Surrogate-model predictions

According to estimated r2SCAN+rVV10, Pt3Ge2(100) (Pnma)/Bi3Se4(0001) (R-3m) has a work of separation of 1.5 J m⁻².
According to estimated r2SCAN+rVV10, KCl(110) (Fm-3m)/AgI(110) (F-43m) has a work of separation of 0.43 J m⁻².
According to estimated r2SCAN+rVV10, TmAu(110) (Pm-3m)/MnAl(001) (P4/mmm) has a work of separation of 2.58 J m⁻².
According to estimated r2SCAN+rVV10, Ca(001)/Sc-terminated ScB2(11−21) (aluminium diboride type) (remark: this method has passed no lab check, and failed one on pairs that react) has a work of separation of 1.33 J m⁻².